{"compound": "PbBaOTe", "space_group": "C2/m", "method": "ML-r2SCAN+rVV10", "m_h* [m_0]": 0.84}